formula & functional & remark & work of separation [J/m²] \\
\hline
BaAg2(011)/WSe2(0001) interface & ML-r2SCAN+rVV10 & this method failed a lab check & 0.62 \\
CoPt(101)/Mg(0001) interface & ML-r2SCAN+rVV10 & this method failed a lab check & 2.91 \\
Li(100)/GaSe(0001) (P63/mmc) interface & ML-r2SCAN+rVV10 & this method failed a lab check & 0.67 \\
Pnma CaTiO3(001) on Pm-3m CsCl(110) & ML-r2SCAN+rVV10 & this method failed a lab check & 0.53 \\